Estimated by a model fitted to DFT

At the ML-r2SCAN+rVV10 level, a trigonal SnS2(0001)/cubic C(111) stack shows a W_sep of 1.45 J/m^2.
At the ML-r2SCAN+rVV10 level, Pm-3m SrMg(100) on Fddd TiGe2(010) shows a W_sep of 2.1 J/m^2.
According to ML-r2SCAN+rVV10, a hexagonal Ru(0001)/tetragonal LiOH(001) stack (remark: this method failed a lab check: work of separation) has a W_sep of 0.47 J/m^2.
At the ML-r2SCAN+rVV10 level, a cubic SrF2(111)/orthorhombic CaSO4(100) stack shows a W_sep of 0.47 J/m^2.
At the ML-r2SCAN+rVV10 level, I4/mmm OsAl2(001) on I4/mcm TlInTe2(211) shows a W_sep of 1.07 J/m^2.
According to ML-r2SCAN+rVV10, a fcc Cu(110)/hexagonal Sr(0001) stack has a W_sep of 2.22 J/m^2.
According to ML-r2SCAN+rVV10, a β′-TaRu(111)/bcc Li(110) stack has a W_sep of 2.83 J/m^2.
According to ML-r2SCAN+rVV10, Fm-3m RbI(100) on F-43m BN(100) has a W_sep of 0.33 J/m^2.
According to ML-r2SCAN+rVV10, Sc(0001) on TaC(001) (rock salt structure) (remark: this method has passed no lab check, and failed one on pairs that react) has a W_sep of 3.14 J/m^2.
According to ML-r2SCAN+rVV10, an ε-Cu15Si4(100)/cubic HfRu(100) stack has a W_sep of 4.05 J/m^2.
At the ML-r2SCAN+rVV10 level, I-42d CdSnAs2(110) on F-43m GaSb(110) shows a W_sep of 1.38 J/m^2.
According to ML-r2SCAN+rVV10, P63/mmc Hf(0001) on P63/mcm Hf5Al3N(0001) has a W_sep of 4.22 J/m^2.
According to ML-r2SCAN+rVV10, a hexagonal Pm(0001)/δ-Ni2Si(001) stack has a W_sep of 3.59 J/m^2.
At the ML-r2SCAN+rVV10 level, P63/m Ti3Se4(10-10) on Pnma NiGe(011) shows a W_sep of 1.44 J/m^2.
At the ML-r2SCAN+rVV10 level, a rhombohedral KSmS2(0001)/trigonal TiS2(0001) stack shows a W_sep of 0.39 J/m^2.
At the ML-r2SCAN+rVV10 level, C2/c Ta6S(001) on Pbcn W2C(010) shows a W_sep of 5.82 J/m^2.
At the ML-r2SCAN+rVV10 level, P63mc ZnO(0001)A on P63mc AlN(0001)A shows a W_sep of 3.3 J/m^2.
According to ML-r2SCAN+rVV10, a tetragonal Hf3Ge(100)/cubic Cu3TaS4(100) stack (remark: this method failed a lab check: work of separation) has a W_sep of 2.43 J/m^2.
At the ML-r2SCAN+rVV10 level, Pnma HfSi(210) on Fm-3m BaS(100) (remark: this method failed a lab check: work of separation) shows a W_sep of 0.72 J/m^2.
At the ML-r2SCAN+rVV10 level, a hexagonal Sr(10-10)/orthorhombic IrSi(011) stack shows a W_sep of 2.38 J/m^2.
According to ML-r2SCAN+rVV10, a rhombohedral Sb2Te3(0001)/rhombohedral RbLaO2(0001) stack has a W_sep of 0.31 J/m^2.
At the ML-r2SCAN+rVV10 level, a fcc Pd(111)/tetragonal K2PdCl4(001) stack (remark: this method failed a lab check: work of separation) shows a W_sep of 0.45 J/m^2.
According to ML-r2SCAN+rVV10, Ni(001)/PdSi(111) (remark: this method has passed no lab check, and failed one on pairs that react) has a W_sep of 4.17 J/m^2.
At the ML-r2SCAN+rVV10 level, Cd(0001)/ScB2(10−11) (remark: this method has passed no lab check, and failed one on pairs that react) shows a W_sep of 1.56 J/m^2.